# Values estimated by a neural network for possibly hypothetical materials (not first-principles results)

Task: estimate the ML-r²SCAN result for Sc$_{5}$SnAs$_{6}$ (C2/m, no. 12).
Answer: Debye temperature 376 K

Task: estimate the ML-r²SCAN result for TiNbB$_{2}$ (Amm2, no. 38).
Answer: Debye temperature 847 K

Task: estimate the ML-r²SCAN result for Sr$_{2}$Cr$_{2}$TeSe$_{6}$S (P$\bar{1}$, no. 2).
Answer: Debye temperature 210 K

Q: What does ML-r²SCAN give for La$_{9}$In$_{8}$Co$_{6}$Cu$_{2}$SnRu$_{2}$ (P$\bar{4}$m2, no. 115)?
A: The Debye temperature is 236 K.

Task: estimate the ML-r²SCAN result for La$_{2}$HfPd$_{3}$Ge$_{4}$ (P$\bar{4}$m2, no. 115).
Answer: Debye temperature 257 K

Task: estimate the ML-r²SCAN result for Ca$_{2}$TiVGe$_{2}$Pt$_{5}$ (C2/m, no. 12).
Answer: Debye temperature 283 K

Q: What does ML-r²SCAN give for Ca$_{3}$Al$_{12}$NiSnPd$_{2}$ (Cm, no. 8)?
A: The Debye temperature is 423 K.

Task: estimate the ML-r²SCAN result for Zn$_{8}$Ga$_{7}$Au (Pm$\bar{3}$m, no. 221).
Answer: Debye temperature 192 K